Crystal, Space group, Case, Theory, Remark, Result
NaPuWO4(SO4), C2/c, -, ML-r2SCAN, -, static ε_r 11
Pd3Cr4, C2/m, -, ML-r2SCAN, -, bulk modulus K 135 GPa
Bi4Sb3S, Pm, -, ML-r2SCAN+rVV10, -, Drude plasma frequency 4.2 eV
monoclinic cobalt beryllium selenide (Co₄Be₃Se₅), "Pc, #7", (100)-oriented surface, ML-RPBE, -, N adsorption energy (RPBE) 0.9 eV
trigonal AsCoO₄, "P3₁21, #152", "interstitial Na, under the most favorable growth conditions for the defect", ML-r2SCAN with HSE06 band edges, further charges may be stable, defect formation enthalpy with the Fermi energy at midgap 0.1 eV
ScCu/In₂AsP(001), -, -, ML-r2SCAN, -, interfacial energy -1.2 J/m2
hexagonal vanadium aluminum carbide (V₃AlC₂), "P6₃/mmc, #194", -, ML-r2SCAN, -, ΔH_f -0.6 eV atom⁻¹
tetragonal Y-Sc-In compound Y₅Sc₁₅In₁₆, "P4mm, #99", -, ML-r2SCAN, -, Drude plasma frequency 2.2 eV